ML-r2SCAN meta-GGA predicts that SrSF (C2/m) (at 300 K) has a lattice thermal conductivity of 4.0 W/(m K).

ML-r2SCAN+rVV10 predicts that V3WF8 (Pcca) (at 300 K) has a lattice thermal conductivity of 6.4 W/(m K).

ML-r2SCAN meta-GGA predicts that erbium vanadate (I41/a) (300 K) has a lattice thermal conductivity of 6.9 W/(m K).

ML-r2SCAN+U gives Ni2HfO4 (Cmcm) (300 K) a lattice thermal conductivity of 7.1 W/(m K).

ML-r2SCAN meta-GGA gives Mg3Si3Ag6Te4S8 (C2/c) (300 K) a lattice thermal conductivity of 0.47 W/(m K).

ML-r2SCAN meta-GGA predicts that K2AsP2 (Fmmm) (300 K) has a lattice thermal conductivity of 1.04 W/(m K).

ML-r2SCAN meta-GGA predicts that Na8PbO6 (C2/c) (300 K) has a lattice thermal conductivity of 2.67 W/(m K).

ML-r2SCAN+U gives ErBiO3 (Pbcm) (300 K) a lattice thermal conductivity of 3.7 W/(m K).

ML-r2SCAN+rVV10 gives Ca3SbN (P63/mmc) (300 K) a lattice thermal conductivity of 5.7 W/(m K).

ML-r2SCAN+rVV10 gives bismuth(III) oxychloride (P4/nmm) (300 K) a lattice thermal conductivity of 4.1 W/(m K).

ML-r2SCAN+rVV10 gives CdGa2Se4 (Fd-3m) (at 300 K) a lattice thermal conductivity of 2.48 W/(m K).

ML-r2SCAN+rVV10 gives C13H14ClN5 (P-1) (300 K) a lattice thermal conductivity of 1.58 W/(m K).

ML-r2SCAN meta-GGA gives erbium orthotantalate (I41/a) (300 K) a lattice thermal conductivity of 4.2 W/(m K).

ML-r2SCAN meta-GGA predicts that BiCaS2Br (C2/m) (at 300 K) has a lattice thermal conductivity of 1.40 W/(m K).

ML-r2SCAN+rVV10 predicts that SrV2O2F8 (P-1) (300 K) has a lattice thermal conductivity of 1.38 W/(m K).

ML-r2SCAN+rVV10 predicts that ThRaI6 (P-31c) (300 K) has a lattice thermal conductivity of 0.37 W/(m K).

ML-r2SCAN meta-GGA predicts that HoB5O9 (P21/c) (at 300 K) has a lattice thermal conductivity of 3.7 W/(m K).

ML-r2SCAN+U predicts that NiZr(BO3)2 (R-3) (at 300 K) has a lattice thermal conductivity of 10.2 W/(m K).

ML-r2SCAN+rVV10 predicts that Gd2US5 (Pnma) (at 300 K) has a lattice thermal conductivity of 2.42 W/(m K).

ML-r2SCAN+rVV10 gives Na2Ge2S5 (C2/c) (300 K) a lattice thermal conductivity of 0.60 W/(m K).

ML-r2SCAN meta-GGA gives MgGe(SO4)3 (R3c) (at 300 K) a lattice thermal conductivity of 1.95 W/(m K).

ML-r2SCAN+rVV10 predicts that GaSiSe3 (Pbcn) (at 300 K) has a lattice thermal conductivity of 2.02 W/(m K).

ML-r2SCAN+rVV10 gives Cs3InP2 (Ibam) (300 K) a lattice thermal conductivity of 0.74 W/(m K).

ML-r2SCAN+rVV10 predicts that Be2As2S6 (C2/m) (at 300 K) has a lattice thermal conductivity of 9.7 W/(m K).